# Surrogate-model predictions for materials that may not exist (not simulated directly)

ML-HSE06 on a learned potential's paths predicts that gadolinium vacancy hopping in Gd2FeSbO7 (space group Imma) (ion charge: 2, path: the easiest) has a diffusion energy barrier of 2.56 eV.

ML-r2SCAN on a learned potential's paths gives interstitial cobalt (Co_i) diffusion in CoAs (space group F-43m) (ion charge: 3, path: the easiest) a diffusion energy barrier of 0.73 eV.

ML-r2SCAN on a learned potential's paths gives Ir migration by the interstitial mechanism in Ta3Ti2VIr2 (space group Pm) (path: the easiest) a diffusion energy barrier of 1.08 eV.

ML-r2SCAN on a learned potential's paths gives calcium vacancy hopping in Ca5NbN5 (space group I4/m) (ion charge: 2, path: the easiest) a diffusion energy barrier of 1.20 eV.

ML-r2SCAN on a learned potential's paths predicts that zinc vacancy hopping in BaZn7Pd8F48 (space group R-3) (ion charge: 1, path: the easiest) has a diffusion energy barrier of 1.65 eV.

ML-HSE06 on a learned potential's paths predicts that oxygen vacancy hopping in LiMn4Ga2P2O15 (space group P2_1) (ion charge: -2, path: the easiest) has a diffusion energy barrier of 0.76 eV.

ML-r2SCAN on a learned potential's paths predicts that yttrium vacancy hopping in YTiZn (space group Cmcm) (path: the easiest) has a diffusion energy barrier of 0.72 eV.

ML-r2SCAN on a learned potential's paths gives oxygen vacancy hopping in Ti3PbO8 (space group P2_1) (ion charge: -2, path: the easiest) a diffusion energy barrier of 0.98 eV.

ML-r2SCAN on a learned potential's paths predicts that oxygen vacancy hopping in GeRu7O16 (space group Immm) (path: the easiest) has a diffusion energy barrier of 1.56 eV.

ML-r2SCAN on a learned potential's paths predicts that interstitial germanium (Ge_i) diffusion in KRh4Ge12 (space group Im-3) (path: the easiest) has a diffusion energy barrier of 0.49 eV.

ML-HSE06 on a learned potential's paths predicts that O migration by the vacancy mechanism in HfZr3O8 (space group P1) (charge: -2, path: the easiest) has a diffusion energy barrier of 0.62 eV.

ML-r2SCAN+rVV10 on a learned potential's paths gives Se migration by the vacancy mechanism in La2Se3 (space group Pnma) (charge: -2, path: the easiest) a diffusion energy barrier of 0.89 eV.

ML-r2SCAN on a learned potential's paths predicts that nitrogen vacancy hopping in Tl3In4Fe9N16 (space group P3) (ion charge: -3, path: the easiest) has a diffusion energy barrier of 1.50 eV.

ML-r2SCAN+U+rVV10 on a learned potential's paths gives chlorine vacancy hopping in ZnCl2 (space group R-3m) (ion charge: -1, path: the easiest) a diffusion energy barrier of 0.68 eV.

ML-r2SCAN on a learned potential's paths gives aluminum vacancy hopping in AlPaO4 (space group C2/m) (ion charge: 3, path: the easiest) a diffusion energy barrier of 2.09 eV.

ML-r2SCAN on a learned potential's paths predicts that barium vacancy hopping in Ba2Ga3Si (space group Fmmm) (path: the easiest) has a diffusion energy barrier of 1.31 eV.